Estimates for ideal, clean interfaces

We ran ML-r2SCAN+rVV10 on rhombohedral PdCoO2 (01-12) on top of CsCl-type ErMg (110) and found that its ideal work of separation is 3.9 J/m2.

When cubic LaRu2 (110) on top of orthorhombic Ti3B4 (001) is calculated with ML-r2SCAN+rVV10, the ideal work of separation is 4 J/m2.

When Cmcm HfTe5(010) on P-3m1 Ti2O(0001) is calculated with ML-r2SCAN+rVV10, the ideal work of separation is 2 J/m2.

We ran ML-r2SCAN+rVV10 on Al(111) on B-ended MgB2(0001) (aluminium diboride structure) (remark: this method has passed no lab check, and failed one on pairs that react) and found that its ideal work of separation is 3.7 J/m2.

When rhombohedral LiPb (10-11) on top of L12 PaIr3 (100) is calculated with ML-r2SCAN+rVV10, the ideal work of separation is 2.9 J/m2.

When Im-3m Cr(110) on Pm-3m YPd3(100) is calculated with ML-r2SCAN+rVV10, the ideal work of separation is 3.9 J/m2.

We ran ML-r2SCAN+rVV10 on P63/mmc Cr2AlC(0001) on P4/mbm Hf3Si2(100) and found that its ideal work of separation is 4.3 J/m2.

We ran ML-r2SCAN+rVV10 on Fm-3m LuS(100) on Fd-3m Ti2C(100) and found that its ideal work of separation is 1.8 J/m2.

We ran ML-r2SCAN+rVV10 on CuAu-type NbIr (110) on top of cubic RuAl (110) and found that its ideal work of separation is 5.4 J/m2.

When Fddd TiSi2(010) on Fm-3m Au(100) is calculated with ML-r2SCAN+rVV10, the ideal work of separation is 2.8 J/m2.

We ran ML-r2SCAN+rVV10 on cubic VH2 (110) on top of SiC (100) (F-43m) (remark: this method failed a lab check: work of separation) and found that its ideal work of separation is 3.9 J/m2.

When NaCl-type HoAs (100) on top of face-centered cubic Pt (111) is calculated with ML-r2SCAN+rVV10, the ideal work of separation is 2.9 J/m2.